ML-HSE06 predicts that Tb4Sb3Te (Pm-3m) (remark: 4f levels left out) has a predicted band gap of 0.00 eV.
ML-HSE06 gives SiRuO4 (Cmmm) a predicted band gap of 1.78 eV.
ML-HSE06 gives SnVF4 (Pmn21) a predicted band gap of 2.66 eV.
ML-HSE06 predicts that Na4Hf5O12 (P-3m1) has a predicted band gap of 4.61 eV.